Crystal; Functional; Remark; Young's modulus [GPa]
GeTeSe glass (atomic ratio Ge:Te:Se = 12:74:14); ML-r²SCAN+rVV10; a learned potential made the glass; 18
NbSiB glass (atomic ratio Nb:Si:B = 29:22:49, mass density 2.679 g cm⁻³); ML-r²SCAN+rVV10; a learned potential made the glass; 268
amorphous Co78Y22; ML-DFT (r2SCAN); "a learned potential made the glass; the modulus is about 15% above a fully relaxed glass's"; 95
glassy CoAlFe (atomic ratio Co:Al:Fe = 61:22:17); ML-DFT (r2SCAN); "a learned potential made the glass; the modulus is about 15% above a fully relaxed glass's"; 156
TiNbZrP glass (atomic ratio Ti:Nb:Zr:P = 16:12:11:61); ML-DFT (r2SCAN); "a learned potential made the glass; the modulus is about 15% above a fully relaxed glass's"; 128
glassy WFeTa (atomic ratio W:Fe:Ta = 47:38:15); ML-DFT (r2SCAN); "a learned potential made the glass; the modulus is about 15% above a fully relaxed glass's"; 183
LaGeS glass (atomic ratio La:Ge:S = 48:28:24); ML-r²SCAN+rVV10; a learned potential made the glass; 54
GeTeSe glass (atomic ratio Ge:Te:Se = 45:31:24); ML-r²SCAN+rVV10; a learned potential made the glass; 26
Ta–Nb–Lu–O glass (23.1 at.% Ta, 3.8 at.% Nb, 2.3 at.% Lu and 70.8 at.% O); ML-r²SCAN+rVV10; a learned potential made the glass; 88
amorphous Zn37Y26Sc26Ti11 oxide; ML-r²SCAN+rVV10; a learned potential made the glass; 113
quicklime glass; ML-r²SCAN+rVV10; a learned potential made the glass; 71
amorphous Cr61W39 oxide; ML-r²SCAN+rVV10; a learned potential made the glass; 41
SnGeSe glass (atomic ratio Sn:Ge:Se = 49:5:46); ML-r²SCAN+rVV10; a learned potential made the glass; 29
Ta–Hf–O glass (23.8 at.% Ta, 5.6 at.% Hf and 70.6 at.% O); ML-r²SCAN+rVV10; a learned potential made the glass; 99
GeSbTe glass (atomic ratio Ge:Sb:Te = 18:41:41); ML-r²SCAN+rVV10; a learned potential made the glass; 26
Zr–B–Al–La–O–N glass (15.9 at.% Zr, 10.5 at.% B, 7.4 at.% Al, 5.1 at.% La, 50.7 at.% O and 10.4 at.% N); ML-r²SCAN+rVV10; a learned potential made the glass; 110